These calculated values have been blurred a little, so none is exact

[approximate HSE06] HfO2 in Pca21, nearest-neighbor pair of a hydrogen interstitial and carbon substituting for oxygen (remark: C_O–H_i(+5) may not be converged): position of the +5/+3 level above the VBM = 2.23 eV